crystal  symmetry  system  theory  result
Ba4SbAs2(102) slab  I-42d  -  an ML model of the study of adsorption in HSE06+D4 (starting from r2SCAN's structures)  H* adsorption energy ΔE_ads (hybrid DFT, HSE06+D4) -0.45 eV
Pr4Co4Ge3Pd9(11-20) slab  R3m  -  ML-DFT-r2SCAN  F adsorption energy (r2SCAN) -2.27 eV
Ba4GeSi(10-3) slab  C2  -  ML-RPBE  DFT-RPBE adsorption energy E_ads of N -0.72 eV
YMgGa3  I-4m2  (100) surface  ML-RPBE  DFT-RPBE adsorption energy E_ads of O -1.39 eV
CdAsP(001) slab  P43212  -  ML-RPBE  DFT-RPBE adsorption energy E_ads of O 1.19 eV
HfTi2O  C2/m  (13-1) surface  ML-RPBE  ΔE_OH* (RPBE) -2.30 eV
molybdenum(V) oxide(103) slab  I-4  -  ML-RPBE  DFT-RPBE adsorption energy E_ads of H -0.05 eV
MoRu3(0001) slab  P-6m2  -  ML-DFT-r2SCAN  H adsorption energy (r2SCAN) -0.74 eV
IrIn2Sn(001) slab  Cmcm  -  ML-RPBE  DFT-RPBE adsorption energy E_ads of C 3.55 eV
CaLa2SbN(001) slab  P4/mmm  -  ML-DFT-r2SCAN  F adsorption energy (r2SCAN) -3.20 eV
NaLi2Zr3Se4S2(103) slab  Fddd  -  ML-DFT-r2SCAN  S adsorption energy (r2SCAN) -0.97 eV
RaV4O4  I4/mcm  (100) surface  ML-RPBE  ΔE_OH* (RPBE) -1.45 eV
Sr2PdAuN(112) slab  P4/mmm  -  an ML model of the study of adsorption in HSE06 (starting from r2SCAN's structures)  hybrid-DFT (HSE06) adsorption energy for *Cl -2.40 eV
HoPt2(310) slab  Fd-3m  -  ML-RPBE  DFT-RPBE adsorption energy E_ads of N -0.52 eV
CoIn2Te4(100) slab  I-4  -  ML-RPBE  ΔE_OH* (RPBE) 0.57 eV
NbTi3B4(211) slab  Amm2  -  ML-BEEF-vdW, on RPBE's structures  CO adsorption energy (BEEF-vdW) -2.53 eV
hafnium phosphide(100) slab  Fm-3m  -  ML-RPBE  DFT-RPBE adsorption energy E_ads of O -0.78 eV
SrNi12  I4/mmm  (101) surface  ML-DFT-r2SCAN  O adsorption energy (r2SCAN) -0.78 eV
Ca2Ir2Al(11-1) slab  C2/c  -  an ML model of the study of adsorption in HSE06 (starting from r2SCAN's structures)  hybrid-DFT (HSE06) adsorption energy for *N -0.44 eV
TiMn2Si6  C222  (001) surface  ML-RPBE  DFT-RPBE adsorption energy E_ads of S -1.65 eV
HeBa3C6  R-3m  (01-12) surface  ML-DFT-r2SCAN  N adsorption energy (r2SCAN) 0.41 eV
Ti2Li17(10-11) slab  R-3m  -  ML-RPBE  DFT-RPBE adsorption energy E_ads of H -0.59 eV
InMg4N3(10-10) slab  P63/mmc  -  ML-RPBE  DFT-RPBE adsorption energy E_ads of C 3.16 eV
YSI  P4/nmm  (001) surface  an ML model of the study of adsorption in HSE06+D4 (starting from r2SCAN's structures)  H* adsorption energy ΔE_ads (hybrid DFT, HSE06+D4) 1.96 eV
La3Ir2As3(131) slab  Cmcm  -  ML-DFT-r2SCAN  H2O adsorption energy (r2SCAN) -0.84 eV
Ti4Ni15Cu(110) slab  P4/mmm  -  an ML model of the study of adsorption in HSE06+D4 (starting from r2SCAN's structures)  H* adsorption energy ΔE_ads (hybrid DFT, HSE06+D4) -1.10 eV
CrIr2F(001) slab  P4/mmm  -  ML-RPBE  DFT-RPBE adsorption energy E_ads of O 1.41 eV
PrNi2P2(001) slab  I4/mmm  -  an ML model of the study of adsorption in HSE06+D4 (starting from r2SCAN's structures)  H* adsorption energy ΔE_ads (hybrid DFT, HSE06+D4) -0.48 eV
Gd3GaO6  R-3  (10-14) surface  an ML model of the study of adsorption in HSE06 (starting from r2SCAN+rVV10's structures)  ΔE_ads(COOH) at the HSE06 level -0.35 eV
nickel(II) iodate(0001) slab  P3  -  ML-DFT-r2SCAN  O adsorption energy (r2SCAN) 3.20 eV
HfTa4Te9As(111) slab  Pmm2  -  an ML model of the study of adsorption in HSE06 (starting from r2SCAN's structures)  hybrid-DFT (HSE06) adsorption energy for *Cl -1.15 eV
La2GaAl3  Pmm2  (122) surface  ML-DFT-r2SCAN  S adsorption energy (r2SCAN) -2.87 eV